# Surrogate-model predictions for materials that may not exist (not simulated directly)

K$_{4}$HgBr$_{6}$F (Cm)
functional: ML-r2SCAN+U+rVV10
ΔH$_{f}$: -1.53 eV per atom